Surrogate-model predictions for possibly hypothetical materials (not simulated directly).

[ML-r2SCAN+rVV10 with HSE06 band edges] BAs (P63mc), interstitial B, in the growth that favours it most (remark: further charges may be stable): formation energy with the Fermi level at midgap = 5.66 eV
[ML-r2SCAN+U] K3CaSn2As3F18 (P1): electron effective mass = 2.76 m_0